Machine-learning estimates for materials that may not exist.

| crystal | symmetry | case | functional | remark | result |
|---|---|---|---|---|---|
| Co₅AgO₈ | R3̄m | - | ML-r2SCAN+U | - | enthalpy of formation -1.08 eV per atom |
| BaTiTe₃ | Pm | - | ML-r2SCAN+rVV10 | - | estimated bandgap energy 0.00 eV |
| Sr3Cr4Pb9S6O18 | Cmce | - | ML-r2SCAN+U | - | bulk modulus K 58 GPa |
| titanium trialuminide (001)/sodium bromide (100) interface | - | - | ML-r2SCAN+rVV10 | this method failed a lab check | separation work 0.44 J/m2 |
| AuIn₂(111)/1L zirconium trisulfide junction | - | - | ML-r2SCAN+rVV10 with HSE06 band edges | this method failed a lab check | electron injection barrier 0.10 eV |
| Al₁₇O₂₁N₃ | P1 | C_{N} | ML-DFT-HSE06 | further charges may be stable | (0/-) thermodynamic transition level above the valence band edge 2.91 eV |
| GaAs₁₋ₓSbₓ (x = 0.0625)/germanium heterostructure on Si(001) | - | - | ML-HSE06 with spin–orbit coupling | this method failed a lab check | CBO (Ge − GaAs₀.₉₃₇₅Sb₀.₀₆₂₅) 0.05 eV |
| In₄P₃N | Amm2 | - | ML-r2SCAN+rVV10 | - | shear modulus G 33.2 GPa |
| CsCr₃S₅ | C2/m | - | ML-DFT-r2SCAN | - | clamped-ion dielectric permittivity ε(∞) 7.94 |
| monolayer WSe2 on TaS2 | - | - | ML-r2SCAN+rVV10 | - | Wad (unrelaxed) 0.35 J/m2 |
| Y₇CrSb₁₄Cl₇O₃₁ | P2₁/c | - | ML-r2SCAN+rVV10 | - | bulk modulus K 55 GPa |
| LaScZrO5 | P31m | - | ML-DFT-r2SCAN | - | enthalpy of formation -3.74 eV per atom |
| CuScO₂ | R3̄m | (011̄2) slab | ML-r2SCAN+U | - | ionization potential (IP) 4.98 eV |
| LiAlSi₃C₄ | Pmn2₁ | (010) slab, from the bulk band edges | ML-DFT-r2SCAN | - | ionization potential (IP) 3.67 eV |
| amorphous Al37Si34B29 oxynitride with 21% N | - | - | ML-r2SCAN+rVV10 | a learned potential made the glass | density 2.54 g/cc |
| amorphous Ge56Sb6Sn10Te28 | - | - | ML-r2SCAN+rVV10 | a learned potential made the glass | energy of formation ΔEf 0.08 eV per atom |
| amorphous Zr94Ti6 oxide | - | - | ML-DFT-r2SCAN | a learned potential made the glass | total dielectric constant (electronic + ionic) 24.3 |
| ordered Mg₀.₇₅Zn₀.₂₅Se | P4̄3m | - | ML-r2SCAN and r2SCAN+rVV10 | - | clamped-ion dielectric permittivity ε(∞) 4.67 |
| CaPtAl | Pnma | Al/Ca site exchange, charge: 0 | ML-DFT-r2SCAN | - | energy cost of swapping two nearby atoms 1.76 eV |
| PbMnO(LaO3) | Pnma | - | ML-r2SCAN+U+rVV10 | - | estimated bandgap energy 1.26 eV |
| Tl₂BiCl₃F₂ | P1̄ | - | ML-r2SCAN+rVV10 | - | shear modulus G 9.2 GPa |
| K₂InF₅ | C2/m | (112̄) slab | ML-r2SCAN+U | - | surface energy γ 0.33 J/m2 |
| TaCl₄F | I4̄ | (100) slab, from the bulk band edges | ML-r2SCAN+rVV10 | - | ionization potential (IP) 8.50 eV |
| a-Ta-Pb-Ti-O (cation ratio Ta:Pb:Ti = 45:32:23) | - | - | ML-r2SCAN+rVV10 | a learned potential made the glass | E 63 GPa |